Estimates for ideal, clean interfaces

{"formula": "hexagonal K3Bi(0001) with a cubic Rh(110) overlayer", "xc": "ML-predicted r2SCAN+rVV10", "remark": "this method failed a lab check: work of separation", "work of separation per unit area [J/m²]": 1.52}
{"formula": "Pb(001) on Li-ended LiAlO2(101) (γ-LiAlO2 structure)", "xc": "ML-predicted r2SCAN+rVV10", "remark": "this method failed a lab check: a work of adhesion's change between two substrates", "interface separation energy [J/m²]": 0.35}
{"formula": "F-43m TiNiSn(110) on Pm-3m KMgH3(110)", "xc": "ML-predicted r2SCAN+rVV10", "work of separation per unit area [J/m²]": 1.76}
{"formula": "Pm-3m MgAu(100) on I4/m Ta4N5(001)", "xc": "ML-predicted r2SCAN+rVV10", "work of separation per unit area [J/m²]": 1.75}
{"formula": "cubic RbI(110) with a cubic C(110) overlayer", "xc": "ML-predicted r2SCAN+rVV10", "work of separation per unit area [J/m²]": 0.36}
{"formula": "cubic LaNi2(100) with a cubic Ag(100) overlayer", "xc": "ML-predicted r2SCAN+rVV10", "work of separation per unit area [J/m²]": 2.16}
{"formula": "Im-3m Na(100) on Fm-3m LaH2(111)", "xc": "ML-predicted r2SCAN+rVV10", "work of separation per unit area [J/m²]": 0.51}
{"formula": "tetragonal La2O2Te(102) with a tetragonal YSi2(101) overlayer", "xc": "ML-predicted r2SCAN+rVV10", "remark": "this method failed a lab check: work of separation", "work of separation per unit area [J/m²]": 1.08}